Formula & Symmetry & Method & Absorption coefficient at 589 nm from direct transitions [per μm] \\
\hline
La₃Y₃TeSe₂S₆ & Pnma & ML-r2SCAN shifted to the HSE06 gap & 0.6 \\
LaGaTeO6 & P-31c & ML-r2SCAN+rVV10 shifted to the HSE06 gap & 0.0 \\
CoInLa2O6 & C2/c & ML-r2SCAN+U shifted to the HSE06 gap & 0.0 \\
SrSc₂HfN₄ & P2/m & ML-r2SCAN shifted to the HSE06 gap & 9.0 \\
Sr2As3 & P21/c & ML-r2SCAN+rVV10 shifted to the HSE06 gap & 25.7 \\
BaLaFe₄O₇ & P2₁ & ML-r2SCAN+U shifted to the HSE06 gap & 0.0 \\
Ca(SH)I & P6₃mc & ML-r2SCAN+rVV10 shifted to the HSE06 gap & 0.0 \\
MgAu2F8 & P63/mcm & ML-r2SCAN+U shifted to the HSE06 gap & 0.0 \\
Sr(LaF₄)Br & C2/m & ML-r2SCAN shifted to the HSE06 gap + spin-orbit coupling & 0.0 \\
Pr₆Ti₂O₆Se₇ & P2₁/m & ML-r2SCAN shifted to the HSE06 gap & 0.7 \\
Na2V2CuPb3O10 & Pnnm & ML-r2SCAN shifted to the HSE06 gap & 0.0 \\
CsTlSiS₃ & C2/m & ML-r2SCAN+rVV10 shifted to the HSE06 gap & 0.0 \\
BiVSbO₆ & C2/c & ML-r2SCAN+U shifted to the HSE06 gap & 0.0 \\
Tl₂Y₂PaSe₆ & C2/m & ML-r2SCAN+rVV10 shifted to the HSE06 gap & 0.3 \\
SrAgScSe3 & P21/m & ML-r2SCAN shifted to the HSE06 gap & 1.0 \\
RaB₁₂H₁₂ & P31c & ML-r2SCAN shifted to the HSE06 gap & 0.0 \\
SbB₃S₆ & P1 & ML-r2SCAN shifted to the HSE06 gap + spin-orbit coupling & 0.8 \\
Gd₂YNb₁₃O₃₁ & P321 & ML-r2SCAN shifted to the HSE06 gap & 13.1 \\
MgCoB₁₄ & Imma & ML-r2SCAN shifted to the HSE06 gap & 13.8 \\
ZnNiSnO(NbO₄)₂ & P1̄ & ML-r2SCAN+U shifted to the HSE06 gap & 0.0 \\
CaLaAl₃O₇ & P2₁ & ML-r2SCAN shifted to the HSE06 gap & 0.0 \\
CsPb(BF₄)₃ & Cm & ML-r2SCAN shifted to the HSE06 gap & 0.0 \\
Cs2SiF6 & Fm-3m & ML-r2SCAN shifted to the HSE06 gap & 0.0 \\
BaAsSe₂ & C2 & ML-r2SCAN+rVV10 shifted to the HSE06 gap & 2.4 \\
CsNa₂GaSb₂ & C2/c & ML-r2SCAN+rVV10 shifted to the HSE06 gap & 18.1 \\
LiBiUS₄ & Imma & ML-r2SCAN+rVV10 shifted to the HSE06 gap & 0.1 \\
SnAsSe & Pnna & ML-r2SCAN+rVV10 shifted to the HSE06 gap & 2.9 \\
Sr₂FeTcTePdO₁₂ & P2₁/c & ML-r2SCAN shifted to the HSE06 gap & 0.0 \\
TaMo2N5 & Pca21 & ML-r2SCAN shifted to the HSE06 gap & 19.0 \\
DyNb(PO₄)₂ & P1 & ML-r2SCAN+U shifted to the HSE06 gap & 0.1 \\
Sr2SnTe3 & C2/c & ML-r2SCAN+rVV10 shifted to the HSE06 gap & 0.6 \\
Cs₂PdO₂F₄ & P2₁ & ML-r2SCAN shifted to the HSE06 gap & 0.0 \\